Formula	Case	Functional	Remark	Result
amorphous Fe57Ta36Nb7 (at.%)	-	ML-r²SCAN	a learned potential made the glass; the modulus is about 15% above a fully relaxed glass's	E 148 GPa
monazite-type LaVO4	H interstitial	ML-r2SCAN with HSE06 band edges	further charges may be stable	ε(-1/0) − Ev 4.61 eV